ML estimates for possibly hypothetical materials:

NaTeF5 (space group Pbcm)
functional: ML-r2SCAN+rVV10
hole mass: 4.9 m_e

Cs4MgV3PO13 (space group P2_1, #4)
functional: ML-r2SCAN
hole mass: 25.4 m_e

Sc3Ni(CN)3 (space group P63/m)
functional: ML-r2SCAN
hole mass: 1.75 m_e

Mn2NbAs4O17 (space group Fm-3m, #225)
functional: ML-r2SCAN
hole mass: 5.5 m_e

LaMoO3 (space group R-3c, #167)
functional: ML-r2SCAN+U
hole mass: 2.49 m_e

CePdCl6 (space group C2/m, #12)
functional: ML-r2SCAN+rVV10
hole mass: 3.18 m_e

C4H12N2F13Ba2 (space group P-1)
functional: ML-r2SCAN+rVV10
hole mass: 23.8 m_e

NaYb(CS3)2 (space group Pmc2_1, #26)
functional: ML-r2SCAN
hole mass: 3.5 m_e

C15H14BrNO3 (space group P-1)
functional: ML-r2SCAN+rVV10
hole mass: 9.3 m_e

Ga4SnAs2Te (space group I-4, #82), carriers: holes
functional: ML-HSE06 with spin-orbit coupling where it matters, averaged at 300 K, over all directions
mean hole mass in HSE06: 0.308 mₑ

CsK2InBr6 (space group P1)
functional: ML-r2SCAN+rVV10
hole mass: 10.6 m_e

LaMg3In2Ag3Te9 (space group P6222)
functional: ML-r2SCAN+rVV10
hole mass: 0.65 m_e